formula & symmetry & system & theory & specific surface energy [J m⁻²] \\
\hline
YSc2 & C2/m & (111) surface & ML-r²SCAN & 1.14 \\